Surrogate-model predictions

1. half-Heusler YNiSb(110) covered by tetragonal NiF2(110): estimated r2SCAN+rVV10 work of separation 1.55 J/m²
2. rhombohedral Ba3As2O8(0001) covered by rhombohedral Al4C3(0001): estimated r2SCAN+rVV10 work of separation 0.54 J/m²
3. tetragonal La2O2Te(102) covered by L12 VRh3(100): estimated r2SCAN+rVV10 (remark: this method failed a lab check: work of separation) work of separation 1.38 J/m²
4. F-43m AlAs(100) on P3121 Te(10-10): estimated r2SCAN+rVV10 work of separation 1.04 J/m²
5. bcc V(100) covered by hexagonal YB2(10-11): estimated r2SCAN+rVV10 work of separation 3.8 J/m²
6. cubic LaMg(110) covered by hexagonal WB2(0001): estimated r2SCAN+rVV10 work of separation 3.11 J/m²
7. Fm-3m Co2FeAl(100) on Fm-3m Pd(100): estimated r2SCAN+rVV10 work of separation 5.28 J/m²
8. interface between Cu3Au(111) and LiCl(001) (rock salt structure): estimated r2SCAN+rVV10 (remark: this method failed a lab check: a work of adhesion's change between two substrates) work of separation 0.38 J/m²